Approximate values from a learned model for materials that may not exist (not calculations).

| formula | space group | system | theory | ΔE_f [eV] |
|---|---|---|---|---|
| LuTiCN | P4/mmm | neutral N vacancy, N-rich | ML-DFT-r2SCAN | 2.9 |